Estimates, from a fitted model

The material of interest, Sr5Pb2CO11, has an ML-estimated atomic volume of 15.33 Å³.
Specification: ML-estimated volume per atom V₀ of Sr2Ca2Tl2O, 27.2 Å³
A: Ge0.95Se0.05HOB2 has an ML-estimated volume per atom of 14.01 Å³ per atom.
Datasheet — ZrSn0.98Be0.02H4NF7
ML-estimated volume per atom ........ 11.73 Å³/atom
// Ca2HfF8: ML-estimated volume per atom is 13.2 Å^3
Answer: the room-temperature ML-estimated atomic volume of SrMgBr4 is 30.0 Å³.
# room-temperature ML-estimated average volume per atom for Ba3EuTa2Se6O21
value = '15.69 Å³ per atom'
The ML-estimated volume per atom of TiSn is usually quoted as 19.35 Å³.